Estimated by a model fitted to DFT

formula & symmetry & case & method & remark & ε(-2/-3) referenced to the valence band edge [eV] \\
\hline
HfO2 & Pca21 & nickel on the hafnium site paired with a vacant oxygen site & estimated HSE06 & shallow levels aren't counted & 5 \\